Crystal & Space group & System & Functional & Remark & Result \\
\hline
Ir6BaGeSb3 & #187 & - & ML-r2SCAN meta-GGA & - & lowest bulk plasmon energy 17.8 eV \\
Cu3KTe2 & #12 & Zn replacing Cu (Zn(Cu)), optimal growth conditions for forming the defect & ML-r2SCAN with HSE06 band edges & further charges may be stable & defect formation energy at the valence band maximum (q = 0) 1.25 eV \\
CaAs2S4 & #1 & - & ML-r2SCAN+rVV10 and r2SCAN & - & mean LO phonon frequency ω_LO 25.7 meV \\
Tb4N2S3 & #15 & - & ML-r2SCAN meta-GGA & - & vibrational Helmholtz free energy at 298 K 1 meV atom⁻¹ \\
double perovskite Ca3WO6(010)/orthorhombic perovskite BaTiO3(010) interface, fit 2 & - & - & ML-r2SCAN+rVV10 & - & interface dipole -0.12 eV \\
W2Ag2S7 & #148 & - & ML-r2SCAN meta-GGA & - & absolute infrared intensity of the most intense band 1064 km/mol \\
ZrAuYS4 & #74 & - & ML-r2SCAN meta-GGA & - & vibrational Helmholtz free energy at 1000 K -392 meV atom⁻¹ \\
InTa4C2As & #187 & - & ML-r2SCAN meta-GGA & - & √⟨v_F²⟩ 5.82 ×10⁵ m/s \\
Co3RhPt2 & R32 & - & ML-r2SCAN meta-GGA & probably metallic, and in good metals electrons carry most of the heat & theoretical minimum κ_L 0.99 W/mK \\
Ag4YBa & #55 & - & ML-r2SCAN meta-GGA & - & real dielectric function ε_1(633 nm) -7.5 \\
In3PtPd2Sc3 & #189 & - & ML-r2SCAN meta-GGA & - & worst-axis ρ_0λ 22.2 ×10⁻¹⁶ Ω m² \\
Sn2Gd2O5S2 & #139 & - & ML-r2SCAN meta-GGA & - & hole polaron coupling constant (Froehlich alpha) 2.62 \\
InAc2Si2 & #127 & - & ML-r2SCAN meta-GGA & - & ρ_0λ product 25.4 ×10⁻¹⁶ Ω m² \\
Ti3Li7AsO12 & #146 & - & ML-r2SCAN meta-GGA & - & conduction-band effective mass parallel to the ab plane 2.76 mₑ \\
LiKS & #194 & - & ML-HSE06 hybrid DFT & - & calculated density 1.92 g/cm^3 \\
Cu6NbSb3P2Se15 & #1 & - & ML-r2SCAN+rVV10 & - & energetic preference for ferromagnetism over the lowest-lying alternative ordering -4 meV per magnetic atom \\